# Approximate values from a learned model for materials that may not exist (not calculations)

We ran ML-r2SCAN on hexagonal BaPb2Y6O12 (P-6) and found that its formation enthalpy is -3.22 eV atom⁻¹.